Rough figures, taken from calculations and perturbed at random.

In the case of Be replacing Ge or Si at the interface between Si0.75Ge0.25 and the Si(001) substrate (1.69×10¹⁴ cm⁻²) (remark: the alloy is an ordered stand-in), the E_seg (from bulk Si) from approximate HSE06 is about -0.30 eV.
The approximate r²SCAN functional places the interfacial segregation energy relative to bulk AlAs for P substituting for As at the AlAs/GaAs(001) heterointerface (1.56×10¹⁴ cm⁻²) at about 0.0 eV.
This section concerns Zn in place of Al, Ga or In at the interface of In0.5Al0.5P on In0.5Ga0.5P(001) (1.55×10¹⁴ per cm²), whose interfacial segregation energy relative to bulk In0.5Al0.5P in approximate r²SCAN is about -0.19 eV.
Density functional theory with approximate r²SCAN puts the interfacial segregation energy relative to bulk GaN for scandium substituted for aluminum or gallium at the interface between Al0.25Ga0.75N and the GaN(0001) substrate (2.85×10¹⁴ cm⁻²) at 0.0 eV.
Within the approximate HSE06 approximation, the interfacial segregation energy relative to bulk Si0.5Ge0.5 for gallium replacing germanium or silicon at the interface of Si0.5Ge0.5 grown on (001)-oriented germanium (1.55×10¹⁴ cm⁻²) (remark: the alloy is an ordered stand-in) takes the value about -0.18 eV.
The approximate HSE06 value of the interfacial segregation energy relative to bulk GaAs for oxygen substituted for arsenic or phosphorus at the interface between In0.5Ga0.5P and the GaAs(001) substrate (1.56×10¹⁴ cm⁻²) is -0.5 eV.
In the case of Ga_Ge or Ga_Si at the Ge/Si(001) interface (1.69×10¹⁴ cm⁻²), the E_seg (from bulk Ge) from approximate r²SCAN is 0.12 eV.
For sulfur substituted for arsenic or phosphorus at the interface between In0.5Ga0.5P and the GaAs(001) substrate (1.56×10¹⁴ cm⁻²), approximate HSE06 gives the interfacial segregation energy relative to bulk In0.5Ga0.5P as 0.0 eV.
The approximate HSE06 functional places the interfacial segregation energy relative to bulk Al0.25Ga0.75N for beryllium substituted for aluminum or gallium at the interface between Al0.25Ga0.75N and the GaN(0001) substrate (2.85×10¹⁴ cm⁻²) at about 0.0 eV.
